# A fitted model's guesses for known or invented materials

Formula  Space group  System  Method  Result
TmPrO3  P3m1  at 300 K  ML-r2SCAN meta-GGA  isotopically pure lattice thermal conductivity 4.6 W/(m K)
MgMnO3  Cccm  at 300 K  ML-r²SCAN+U  isotopically pure lattice thermal conductivity 17.5 W/(m K)
Sb<sub>2</sub>Te<sub>2</sub>O  R-3m  -  ML-r²SCAN+D4  mean lattice thermal conductivity with one isotope of each element at 300 K by the Boltzmann equation in r2SCAN 1.80 W/(m K)
lead oxide (PbO)  Fm-3m  -  ML-r2SCAN meta-GGA  mean lattice thermal conductivity with one isotope of each element at 300 K by the Boltzmann equation in r2SCAN 4.8 W/(m K)
Be<sub>2</sub>GeTe<sub>4</sub>  Pbcn  at T = 300 K  ML-r2SCAN meta-GGA  isotopically pure lattice thermal conductivity 4.0 W/(m K)
CsVP<sub>2</sub>S<sub>7</sub>  P2<sub>1</sub>  at T = 300 K  ML-r2SCAN meta-GGA  isotopically pure lattice thermal conductivity 0.62 W/(m K)
potassium yttrium neptunium sulfide (K<sub>3</sub>Y<sub>2</sub>NpS<sub>6</sub>)  C2/m  at T = 300 K  ML-r²SCAN+rVV10  isotopically pure lattice thermal conductivity 3.9 W/(m K)
CsTa(VO4)2  P-3, No. 147  temperature: 300 K  ML-r2SCAN meta-GGA  isotopically pure lattice thermal conductivity 1.32 W/(m K)
ordered Ba<sub>1.2</sub>Sr<sub>0.8</sub>SiTeO<sub>6</sub>  P-3  at T = 300 K  ML-r2SCAN meta-GGA  isotopically pure lattice thermal conductivity 1.16 W/(m K)
SrSi2B2O8  C2/c  at 300 K  ML-r2SCAN meta-GGA  isotopically pure lattice thermal conductivity 3.3 W/(m K)
calcium mercury oxide (Ca<sub>7</sub>HgO<sub>8</sub>)  Fm-3m  temperature: 300  ML-r2SCAN meta-GGA  mean lattice thermal conductivity with one isotope of each element at 300 K by the Boltzmann equation in r2SCAN 5.8 W/(m K)
Mg2Fe(AsO4)2  R-3m  at 300 K  ML-r²SCAN+U  isotopically pure lattice thermal conductivity 5.5 W/(m K)
InGa3N4  P-43m  -  ML-r²SCAN+rVV10  mean lattice thermal conductivity with one isotope of each element at 300 K by the Boltzmann equation in r2SCAN 110 W/(m K)
vanadium cobalt iridium germanide (V<sub>2</sub>CoIrGe<sub>2</sub>)  Pm  temperature: 300  ML-r²SCAN+rVV10  mean lattice thermal conductivity with one isotope of each element at 300 K by the Boltzmann equation in r2SCAN 20.2 W/(m K)
Mn<sub>3</sub>Ge<sub>2</sub>O<sub>10</sub>  C2/m  -  ML-r2SCAN meta-GGA  mean lattice thermal conductivity with one isotope of each element at 300 K by the Boltzmann equation in r2SCAN 33 W/(m K)
sodium silver lead bromide (NaAgPb<sub>2</sub>Br<sub>6</sub>)  R3  at T = 300 K  ML-r²SCAN+rVV10  isotopically pure lattice thermal conductivity 0.37 W/(m K)
CaBrF  P4/nmm  at 300 K  ML-r²SCAN+rVV10  isotopically pure lattice thermal conductivity 3.3 W/(m K)
barium zinc fluoride (BaZnF<sub>4</sub>)  P2/c  at T = 300 K  ML-r²SCAN+rVV10  isotopically pure lattice thermal conductivity 1.67 W/(m K)
La<sub>3</sub>LuCu<sub>2</sub>SiS<sub>9</sub>  P1  at T = 300 K  ML-r2SCAN meta-GGA  isotopically pure lattice thermal conductivity 1.62 W/(m K)
Fr<sub>2</sub>CsH<sub>6</sub>S<sub>3</sub>N<sub>3</sub>O<sub>9</sub>  P-1  -  ML-r2SCAN meta-GGA  mean lattice thermal conductivity with one isotope of each element at 300 K by the Boltzmann equation in r2SCAN 0.58 W/(m K)
silver copper selenide (Ag<sub>3</sub>CuSe<sub>2</sub>)  P-1  temperature: 300  ML-r²SCAN+rVV10  mean lattice thermal conductivity with one isotope of each element at 300 K by the Boltzmann equation in r2SCAN 0.44 W/(m K)
Cs6AlIn3Se3Cl24  P21  at 300 K  ML-r²SCAN+rVV10  isotopically pure lattice thermal conductivity 0.291 W/(m K)
Ce<sub>4</sub>Mg<sub>2</sub>Mn<sub>2</sub>CdTe<sub>11</sub>  I-4m2  -  ML-r²SCAN+rVV10  mean lattice thermal conductivity with one isotope of each element at 300 K by the Boltzmann equation in r2SCAN 1.04 W/(m K)
Rb<sub>2</sub>Zn<sub>3</sub>SiAs<sub>4</sub>  Ibam  temperature: 300  ML-r²SCAN+rVV10  mean lattice thermal conductivity with one isotope of each element at 300 K by the Boltzmann equation in r2SCAN 1.53 W/(m K)